Estimates, from a fitted model

For each compound: ML-estimated volume per atom [Å³]; ML-estimated highest phonon frequency ω_max [cm⁻¹]; ML-estimated T_m [kelvin]; ML-estimated heat conductivity [W/(m K)]; ML-estimated bulk modulus [GPa]
Lu0.07Sm0.93VO4 is 13.94, 877, 2000, 7.0, 120
Ag₃ErF₆ is 14.88, 488, 910, 0.78, 61
Mo$_{3}$GeO is 13.67, 501, 1800, 14, 240
Rb$_{3}$TmP$_{2}$O$_{8}$ is 15.82, 1107, 1600, 1.4, 53
BaNdNi2O5 is 12.69, 611, 1700, 4.2, 130
CsGaI$_{3}$ is 43.6, 209, 670, 0.40, 12
ordered ZrSi$_{0.5}$Sn$_{0.5}$ is 20.0, 379, 2100, 23, 120
ZnH$_{4}$O$_{6}$S$_{2}$Cl$_{4}$ is 15.33, 2742, 430, 1.1, 16
Li$_{2}$H$_{9}$C$_{6}$S$_{4}$NO$_{2}$ is 12.19, 3044, 480, 1.8, 12
ordered Si$_{0.75}$Sn$_{0.25}$ (space group R$\bar{3}$m, No. 166) is 23.0, 480, 1100, 24, 79
TlLaTe$_{2}$ is 36.6, 126, 1400, 0.9, 29
Ti11Co14P12 is 12.16, 457, 1900, 8, 200
Mg$_{6}$Cu$_{5}$Pb is 17.50, 289, 890, 56, 62
K2BaMnN6O12 is 13.73, 1442, 680, 1.4, 34
SrAg2GePdS5 is 21.8, 424, 1100, 0.55, 49
CoPrC$_{2}$N$_{3}$F$_{5}$ is 13.55, 1740, 810, 1.7, 42
CuC$_{6}$N$_{8}$H$_{10}$Br$_{2}$F$_{2}$ is 11.53, 3498, 460, 2.1, 14
SrFeAsO4F is 13.23, 877, 1400, 1.9, 90
Ta$_{3}$PtSe$_{6}$ is 20.4, 270, 1600, 2.1, 80
Ca$_{2}$Y$_{2}$Si$_{4}$CSe$_{16}$ is 25.5, 680, 1100, 0.8, 34
YHfSi$_{2}$ is 18.92, 397, 2200, 19, 110
InH$_{9}$N$_{3}$Br$_{3}$ is 13.59, 2762, 560, 1.4, 18
Li₃As₃BrIO₉ (space group P2₁3, #198) is 14.96, 918, 930, 1.5, 44
FeH$_{8}$C$_{2}$Cl$_{2}$N$_{4}$O$_{2}$ is 11.08, 3384, 550, 1.9, 22
YbNb$_{6}$Tb$_{8}$ (space group R$\bar{3}$, No. 148) is 25.8, 197, 1400, 4.2, 66
SrHo$_{2}$Si$_{3}$O$_{10}$ is 12.88, 1052, 1900, 2.0, 120
I$_{6}$Rb$_{2}$Zr is 42.6, 189, 940, 0.50, 12
ZrSn$_{2}$Rh (space group Pbam, No. 55) is 19.80, 235, 1700, 10, 120
Zn$_{3}$TiSe$_{3}$S$_{2}$ is 22.0, 400, 1300, 1.9, 43
SrLiAlN$_{2}$ is 12.53, 716, 1600, 4.2, 110
Na5Y3F14 is 12.94, 470, 1100, 2.7, 60
Tm$_{2}$CuIr$_{2}$S$_{2}$O$_{14}$ is 12.45, 1184, 1300, 3.4, 90